{"compound": "amorphous In22.6Ge14.5O62.9", "method": "ML-r²SCAN", "remark": "a learned potential made the glass", "dielectric constant κ (static)": 13.1}
{"compound": "amorphous Si21.4Al6.9Zr6.2O65.5", "method": "ML-r²SCAN", "remark": "a learned potential made the glass", "dielectric constant κ (static)": 6.20}